formula & symmetry & system & method & remark & result \\
\hline
body-centered tetragonal In(101)/tetragonal Ba$_2$ZrO$_4$(001) stack & - & - & ML-r²SCAN+rVV10 with HSE06 band edges & this method failed a lab check & n-type Schottky barrier 1.21 eV \\
Cr(110) on Cu2O(111) (cuprite structure) & - & - & ML-r²SCAN+rVV10 & this method failed a lab check & work of separation 3.19 J/m^2 \\
Nb(110) deposited on LaB$_6$(111) (calcium hexaboride structure) & - & - & ML-r²SCAN+rVV10 & this method failed a lab check & work of separation 3.15 J/m^2 \\
AlY$_3$As$_4$ (210) surface & P$\bar{4}$3m & from the bulk band edges & ML-r²SCAN+rVV10 & - & ionization potential 4.30 eV \\
Al2GeS4 & C2/m & - & ML-HSE06 & - & optical dielectric constant 8.2 \\
Tl(0001) deposited on RuO$_2$(100) (rutile structure) & - & - & ML-r²SCAN+rVV10 & this method failed a lab check & work of separation 1.27 J/m^2 \\
P63/mmc Pt2B(0001) on P41212 SiO2(101) & - & - & ML-r²SCAN+rVV10 with HSE06 band edges & this method failed a lab check & n-type Schottky barrier 3.69 eV \\
W$_3$Pt$_3$OsHf$_2$Li & P$\bar{3}$m1 & - & ML-r²SCAN & - & estimated bandgap energy 0.00 eV \\
Pnma GeS(100) on Pnnm Zr2Se(100) & - & - & ML-r²SCAN+rVV10 & this method failed a lab check & work of separation 1.43 J/m^2 \\
melt-quenched amorphous Y$_{0.57}$Si$_{0.43}$O$_{1.59}$N$_{0.084}$ & - & - & ML-r²SCAN & a learned potential made the glass & formation energy -3.34 eV per atom \\
Pd with Li in solid solution (600 K) & - & - & ML-r²SCAN & - & free energy of solute segregation to grain boundaries -0.02 eV \\
KAgTe & I4/mmm & at 300 K & ML-r²SCAN & - & lattice thermal conductivity κ$_{pure}$ of isotopically pure material 0.65 W/mK \\
CoAl(110) deposited on Mo-terminated SrMoO$_3$(001) (cubic perovskite structure) & - & - & ML-r²SCAN+rVV10 & this method failed a lab check & work of separation 2.23 J/m^2 \\
monoclinic Pd$_7$Se$_2$(100) grown on C15 YNi$_2$(110) & - & - & ML-r²SCAN+rVV10 & this method failed a lab check & work of separation 3.81 J/m^2 \\
melt-quenched amorphous As$_{41}$Ta$_{30}$Se$_{29}$ & - & - & ML-r²SCAN+rVV10 & a learned potential made the glass & Young's modulus 54 GPa \\
Si(110) contacted by TiN, with segregated Zn & - & - & ML-r²SCAN with HSE06 band edges & this method failed a lab check & n-type Schottky barrier 0.49 eV \\
Sr$_3$Si$_2$As$_4$ & C2/c & point defect Ge$_\text{As}$, in the growth that favours it most & ML-r²SCAN+rVV10 with HSE06 band edges & further charges may be stable & formation energy (E$_F$ = E$_g$/2) 1.08 eV \\
Rh$_{16}$Mg$_7$PbO$_{32}$ & P$\bar{4}$3m & - & ML-r²SCANh & - & estimated bandgap energy 2.04 eV \\
orthorhombic Ni$_2$Ge(001) grown on antiperovskite Ti$_3$InN(100) & - & - & ML-r²SCAN+rVV10 & this method failed a lab check & work of separation 3.82 J/m^2 \\
Hf$_3$Si electrode on amorphous Al$_2$O$_3$ & - & - & ML-r²SCAN & a learned potential made the glass; this method failed a lab check & WF_eff 3.69 eV \\
amorphous Ge22Sb16Te62 & - & - & ML-r²SCAN+rVV10 & a learned potential made the glass & material density 5.64 g/cm3 \\
YKRb$_2$Br$_6$ & P2$_1$/c & - & ML-HSE06 & - & estimated bandgap energy 5.83 eV \\
interface of Ge$_{0.6875}$Si$_{0.3125}$ with GaAs on Ge(110) & - & - & ML-HSE06 + SOC & this method failed a lab check & barrier height for holes going from the first layer to the second layer 0.38 eV \\
Rh(001) deposited on S-terminated Ti$_2$SC(0001) (211 MAX structure) & - & - & ML-r²SCAN+rVV10 & this method failed a lab check & work of separation 2.86 J/m^2 \\